A fitted model's guesses for real and hypothetical materials (not simulated directly)

| crystal | symmetry | case | theory | remark | result |
|---|---|---|---|---|---|
| GeTeSe | P21, #4 | - | ML-DFT-HSE06 | - | predicted band gap 1.4 eV |
| amorphous Co69Hf20Zr11 | - | - | ML-DFT-r2SCAN | a learned potential made the glass | formation energy -0.1 eV/atom |
| CsBiTe2 | R-3m, #166 | neutral vacant cesium site, Cs-rich regime | ML-r2SCAN+rVV10 | - | formation energy 3.0 eV |
| Sr2GeSe4 | Ama2, #40 | - | ML-DFT-HSE06 | - | electronic permittivity 5.3 |
| P6/mmm LaGa2(10-11) on Pmmn Ag3Sn(100) | - | - | ML-r2SCAN+rVV10 | this method failed a lab check | work of separation 1.7 J/m² |
| BaSrTa2O7 | Immm, #71 | - | ML-DFT-HSE06 | - | electronic permittivity 4.0 |
| MgGeZr2N4 | I4/mmm | - | ML-DFT-r2SCAN | - | formation energy -1.2 eV/atom |
| MnAg3Cu4 | Immm, #71 | - | ML-DFT-r2SCAN | - | shear modulus 40 GPa |